crystal; symmetry; theory; result
BeMnY2O6; C2/c; ML-r²SCAN+U shifted to the HSE06 gap; theoretical maximum power conversion efficiency of a 0.5 μm thick solar cell from direct absorption 0.3 %
GePo2O6; P2_1/c, No. 14; ML-DFT-r2SCAN; energy separation between the two lowest conduction bands 0.04 eV
MgCdFeF6; P21/c; ML-r²SCAN+U; Weiss temperature -1 K
Tl3MoWF12; R-3; ML-r²SCAN+U shifted to the HSE06 gap; direct absorption onset at α = 1 μm⁻¹ 4.03 eV
CuCo2Ga5Ge6; R-3m, No. 166; ML-DFT-r2SCAN; E 124 GPa
InCuSr; P4/nmm, No. 129; ML-DFT-r2SCAN; reflectance at the dip minimum 43.3 %
U4AlCr7Se24; C2/m; ML-r²SCAN+rVV10; DFT+SOC formation energy -1.00 eV per atom
Sc8CoMo2P; Cm; ML-DFT-r2SCAN; absorptive part of the interband relative permittivity at 3 eV 15.5